Estimates, from a fitted model

# ML-estimated elastic constant C13 [gigapascals]; ML-estimated volume per atom [Å³ per atom]; ML-estimated bulk modulus [GPa]
Be2SeO4, 34.4 11.41 60
Hf$_{0.34}$Zr$_{0.66}$, 67 23.0 100
CrGe$_{2}$, 59 14.39 120
OsBaF$_{6}$, 26.1 14.58 41
Ga$_{3}$Sb, 33.8 22.3 49
Bi$_{2}$Ba$_{3}$Br$_{3}$F$_{9}$, 30.5 20.4 39
CsO3, 7.1 21.4 16
Rh$_{2}$Fe, 162 13.50 210
Co$_{1.9}$Cu$_{0.1}$O$_{3}$, 152 9.28 200
Mn$_{3}$Tl, 34.8 16.63 63
Be$_{0.6}$Ni$_{0.4}$, 94 8.81 160
Ba$_{0.25}$Sr$_{0.75}$Fe$_{2}$P$_{2}$ (I4/mmm, No. 139), 47.0 17.41 79
ErCuSn, 48.2 21.0 80
SiAu$_{3}$, 123 16.42 130
CuCaP$_{2}$, 42.8 18.01 76
Al3Zn2P7O24, 48.5 12.23 80
CuF1.4Cl0.6, 24.3 14.64 34
KAs3 (I4/mcm), 9.6 29.9 14
CdClF, 35.1 17.98 49
Ni$_{4}$ErPO$_{4}$, 124 10.98 170
Ba$_{5}$Si$_{4}$H$_{6}$O$_{16}$, 36.7 13.08 59